F in Rh at 800 K / ML-DFT (r2SCAN) / grain-boundary segregation free energy ΔG_seg: -1.35 eV
Ru in the Ni matrix (T = 500 K) / ML-DFT (r2SCAN) / grain-boundary segregation free energy ΔG_seg: -0.23 eV
Hg in the Al matrix (T = 400 K) / ML-DFT (r2SCAN) / grain-boundary segregation free energy ΔG_seg: -0.46 eV
Br in the Al matrix (T = 650 K) / ML-DFT (r2SCAN) / grain-boundary segregation free energy ΔG_seg: -1.62 eV